Estimated by a model fitted to DFT

[ML-estimated r2SCAN+rVV10] cubic LaRu2(111)/cubic ZrMo2(111) interface: work of separation per unit area = 4.81 J/m^2